# Approximate values from a learned model for known or invented materials (not first-principles results)

Zr2NbV4ZnFe3Cu2 [#156] was studied in ML-DFT (r2SCAN), where its reflectance at 633 nm equals 59 %.
Cu2ZrIn3 [P4/mmm] was studied in ML-DFT (r2SCAN), where its reflectance at 633 nm equals 53 %.